# Learned estimates of DFT results (not simulated directly)

compound  theory  remark  electron barrier height [eV]
amorphous Sc0.8Al0.2O1.5/1L WS2 insulator-semiconductor interface  ML-r²SCAN with hybrid band edges  a learned potential made the glass; this method failed a lab check  2.37
amorphous Zr0.6Ca0.4O1.6/4H-SiC insulator-semiconductor interface  ML-r²SCAN with hybrid band edges  a learned potential made the glass; this method failed a lab check  0.25
amorphous Lu2O3/1L MoS2 insulator-semiconductor interface  ML-r²SCAN with hybrid band edges  a learned potential made the glass; this method failed a lab check  3.18
amorphous Ti0.9B0.1O1.19N0.51/1L WSe2 insulator-semiconductor interface  ML-r²SCAN with hybrid band edges  a learned potential made the glass; this method failed a lab check  -0.32